| formula | theory | remark | electron barrier [eV] |
|---|---|---|---|
| LaGa2/AlN (0001) stack | ML-r2SCAN with HSE06 band edges | this method failed a lab check | 2.28 |
| Tb/AlN (0001) stack | ML-r2SCAN with HSE06 band edges | this method failed a lab check; 4f levels left out | 1.99 |
| NiZn/AlN (000-1) stack | ML-r2SCAN with HSE06 band edges | this method failed a lab check | 3.15 |
| VCoSi on AlGaN2(0001) | ML-r2SCAN with HSE06 band edges | this method failed a lab check | 1.27 |
| TiZn3/Ge (111) stack | ML-r2SCAN with HSE06 band edges | this method failed a lab check | 0.48 |
| TaNi3 on Si(001) | ML-r2SCAN with HSE06 band edges | this method failed a lab check | 0.52 |
| CoZn13/AlGaN2 (000-1) stack | ML-r2SCAN with HSE06 band edges | this method failed a lab check | 2.43 |
| SrVO3/ZnO (10-10) stack | ML-r2SCAN with HSE06 band edges | this method failed a lab check | 0.02 |